Within ML-r2SCAN+rVV10, GaTe monolayer in contact with Ru(10-10) is found to have an unrelaxed work of adhesion of 1.6 J/m².
AcCdPTe (Pmmn) was studied in ML-DD-r2SCANH with spin-orbit coupling, where its predicted bandgap equals 1.3 eV.
Within ML-HSE06 with spin–orbit coupling, the HgCdTe (Hg fraction 0.625)/MgSTe (Te fraction 0.6875) interface (substrate: GaSb(001)) (remark: this method failed a lab check) is found to have a band offset CBM(second layer) − CBM(first layer) of 1.4 eV.
TlSeBr (F-43m) was studied in ML-DFT (r2SCAN), where its ε∞ equals 6.0.
Within ML-DFT (r2SCAN), Mn2Nb3V4Te3Rh14 (I-42m) is found to have a bulk modulus of 174 GPa.
hexagonal MoP(0001)/orthorhombic GdAlO3(100) was studied in ML-r2SCAN+rVV10 with HSE06 band edges (remark: this method failed a lab check; 4f levels left out), where its n-type barrier height equals 2.8 eV.
Within ML-r2SCAN and r2SCAN+rVV10, Ba2LuO5 (P2) is found to have an ε∞ of 4.2.
an amorphous SiO2/HfO2 gate stack with 75% Tl–25% Lu oxide dipole layer was studied in ML-DFT (r2SCAN) (remark: a learned potential made the glass; this method failed a lab check; the HfO2 is largely crystalline), where its gate threshold voltage shift equals -0.97 V.
bilayer TeOI2 was studied in ML-r2SCAN+rVV10 (remark: this method failed a lab check), where its interlayer separation energy equals 0.24 J/m².
Dilute-limit P incorporation in Au (Fm-3m) was studied in ML-DFT (r2SCAN), where its solution energy relative to the elemental solute equals 1.4 eV.
Cs2AsSe3(001) (P2_1/c) was studied in ML-r2SCAN+rVV10, where its specific surface energy equals 0.2 J/m².
Ca2Mn2PHN4 (Cmc2_1) (at 300 K) was studied in ML-DFT (r2SCAN), where its monoisotopic lattice thermal conductivity equals 6 W/m·K.